Estimated by a model fitted to DFT

[ML-hybrid DFT (HSE06)] La2O3 in P-3m1, P migration by the vacancy mechanism, hexagonal, on O's site, paired with a vacancy of O, charge +1: migration barrier = 1.7 eV